Machine-learning estimates, not calculations

formula & theory & remark & W_sep [J m⁻²] \\
\hline
Pm-3m ScPt3(110) on P-6m2 NbN(10-10) & surrogate r²SCAN+rVV10 & - & 2.82 \\
P63/mmc Ti2AlN(10-10) on Fddd RuAl2(111) & surrogate r²SCAN+rVV10 & this method failed a lab check: work of separation & 1.68 \\
BaSiF6(11-20) (R-3m) deposited on RbTbSe2(10-14) (R-3m) & surrogate r²SCAN+rVV10 & - & 0.37 \\
W2C(010) (Pbcn) deposited on Cu(111) (Fm-3m) & surrogate r²SCAN+rVV10 & - & 4.03 \\
P4/mmm TiAl(110) on I41/amd MoB(001) & surrogate r²SCAN+rVV10 & - & 4.14 \\
Co2Si(001) (Pnma) deposited on Ti2GaN(0001) (P6_3/mmc) & surrogate r²SCAN+rVV10 & - & 4.88 \\
Immm V3B4(001) on Fm-3m TiC(100) & surrogate r²SCAN+rVV10 & - & 6.02 \\
F-43m TiPtGe(110) on I4/mmm Tb2O2Te(103) & surrogate r²SCAN+rVV10 & - & 1.65 \\
Nb(110) (Im-3m) deposited on Ca4P2O(101) (I4/mmm) & surrogate r²SCAN+rVV10 & this method failed a lab check: work of separation & 1.83 \\
Bi2In4S9(001) (P2_1/m) deposited on CaZrO3(100) (Pnma) & surrogate r²SCAN+rVV10 & - & 1.26 \\
ZrSiS(001) (P4/nmm) deposited on Gd2BiO2(103) (I4/mmm) & surrogate r²SCAN+rVV10 & - & 0.89 \\
CaTe(100) (Fm-3m) deposited on RuIn3(001) (P4_2/mnm) & surrogate r²SCAN+rVV10 & - & 0.53 \\
GaSb(110) (F-43m) deposited on SiO2(100) (I-42d) & surrogate r²SCAN+rVV10 & - & 1.43 \\
CaO(100) (Fm-3m) deposited on SrZrN2(10-14) (R-3m) & surrogate r²SCAN+rVV10 & - & 1.79 \\
RbBr(100) (Fm-3m) deposited on ZnSe(100) (F-43m) & surrogate r²SCAN+rVV10 & - & 0.32 \\
Pnma NiSi(001) on Pbcn BiVO4(010) & surrogate r²SCAN+rVV10 & this method failed a lab check: work of separation & 1.5 \\
TbMg(100) (Pm-3m) deposited on LaRh(111) (Cmcm) & surrogate r²SCAN+rVV10 & - & 1.86 \\
I4/mmm NbGa3(101) on P63mc MgTe(10-10) & surrogate r²SCAN+rVV10 & this method failed a lab check: work of separation & 1.11 \\
Pb(001)/TiO2(101) (rutile type) interface & surrogate r²SCAN+rVV10 & this method failed a lab check: a work of adhesion's change between two substrates & 0.47 \\
SrGeTeO6(0001) (P312) deposited on Fe2O3(0001) (R-3c) & surrogate r²SCAN+rVV10 & - & 1.32 \\
Fd-3m ZrW2(111) on Cmc21 Si2N2O(100) & surrogate r²SCAN+rVV10 & this method failed a lab check: work of separation & 3.92 \\
BaMoO3(100) (Pm-3m) deposited on TbAs(100) (Fm-3m) & surrogate r²SCAN+rVV10 & - & 2.5 \\
TiTe2(0001) (P-3m1) deposited on K2PdCl6(111) (Fm-3m) & surrogate r²SCAN+rVV10 & this method failed a lab check: work of separation & 0.23 \\
VN(100) (Fm-3m) deposited on YPd3(110) (Pm-3m) & surrogate r²SCAN+rVV10 & - & 2.26 \\
Hf2N2S(0001) (P-3m1) deposited on CaSO4(001) (Cmcm) & surrogate r²SCAN+rVV10 & - & 0.63 \\
Ta2C(0001) (P-3m1) deposited on NdAlO3(11-20) (R-3c) & surrogate r²SCAN+rVV10 & this method failed a lab check: work of separation & 2.42 \\
MgCu2(110) (Fd-3m) deposited on Sm2O2S(0001) (P-3m1) & surrogate r²SCAN+rVV10 & this method failed a lab check: work of separation & 1.28 \\
Pt2Si(101) (I4/mmm) deposited on FeNi3(100) (Pm-3m) & surrogate r²SCAN+rVV10 & - & 3.46 \\
W(110) (Im-3m) deposited on NbB(001) (Cmcm) & surrogate r²SCAN+rVV10 & - & 5.25 \\
I4/mmm HfH2(101) on P63/mmc AuSn(0001) & surrogate r²SCAN+rVV10 & - & 2 \\
HfSi(001) (Pnma) deposited on RhSi(111) (P2_13) & surrogate r²SCAN+rVV10 & - & 3.51 \\
CeO2(110) (Fm-3m) deposited on ThNiSn(110) (F-43m) & surrogate r²SCAN+rVV10 & - & 1.79 \\